These calculated values have been blurred a little, so none is exact.

Density functional theory with approximate HSE06+SOC puts the electron barrier from the first layer into the second for a Hg0.25Cd0.75S0.8125Se0.1875/MgTe0.0625Se0.9375 heterostructure, coherently strained to (001)-oriented InP at 1.53 eV.
For a vacancy–aluminum defect pair (VO–AlY) in cubic yttrium(III) oxide (Ia-3, cubic), we find the approximate PBE0 transition level above valence band (0/-1) to be about 6.06 eV.
Q: What is the approximate HSE06 binding energy (positive if they attract) (v_Be(-2) + v_O(+2) → v_Be–v_O(0)) for a vacancy–vacancy defect pair (VO–VBe) in bromellite (beryllium monoxide)? A: 3.86 eV.
Next is a tungsten–carbon defect pair (WHf–CO) in baddeleyite-type hafnium dioxide (remark: C_O–W_Hf can rearrange into a lower defect), where approximate r²SCAN puts the transition level above valence band (-1/-2) at 4.4 eV.
